Machine-learning estimates.

## KCeSiS₄ (space group P2₁)
ML-r²SCAN+rVV10 results
remark: without LO-TO splitting
highest phonon wavenumber at q = 0 (without LO–TO splitting): 572 cm⁻¹